Compound	Functional	Shortest distance across the interface [Å]
cubic InP(111)B covered by tetragonal K₂PdCl₄(100), lattice match 2	ML-r²SCAN+rVV10	2.66